Estimates, from a fitted model

Table. ML-estimated lattice constant a [ångströms].
rhombohedral NiAl2As2O7 [R32] 8.1
cubic Mn3Cu0.28Ga0.72N0.91 [Pm-3m] 4.19
cubic Gd3Ga2Al3O12 [Ia-3d] 12.4
cubic LiCu3 [Pm-3m] 3.77
tetragonal ErBrO [P4/nmm] 3.80
trigonal SrMgNiF6 [P-31c] 5.31
tetragonal CaPr2Cr2O7 [P42/mnm] 4.97
Cs3DyCl6 [Fm-3m] 11.5
ZnHgSn2P4 [I-4] 5.73
Sn3As [Pm-3m] 4.71
cubic Nb0.15Mo0.588Ti0.252Cr2.01 [Fd-3m] 7.8
hexagonal YbBiPd [P-62m] 6.9
hexagonal InTlS [P-62m] 5.21
rhombohedral Y3Sr9(SH)19Br8 [R-3] 9.8
cubic CrRh2O4 [Fd-3m] 7.9
cubic Yb3La2In3O12 [Ia-3d] 10.5
Ca5CdSi2 [I4/mcm] 8.8
hexagonal B1.1Rh0.8Cd0.2 [P63/mmc] 3.98
tetragonal BaP3 [P4/mmm] 7.4
Ca8Sb4H2O [I4/mmm] 4.77
cubic NiZrF6 [Fm-3m] 7.0
trigonal NaInH2S2O9 [P3121] 8.1
cubic Zr0.98Yb0.02Ti2H4 [Fd-3m] 6.6
ErH3 [P-3c1] 6.11
tetragonal Mn5Si0.12P0.88B2 [I4/mcm] 5.56
Li0.94Zr0.53Ni0.47O2 [R-3m] 3.83
tetragonal EuTeO4 [I41/a] 6.6
cubic As4Pd15 [I-43d] 7.9
trigonal Rb1.95Tl0.05IrF6 [P-3m1] 6.19
tetragonal CoOsO4 [P42/mnm] 5.09
rhombohedral KEuO2 [R-3m] 3.53
S2Pt3B [P4332] 7.2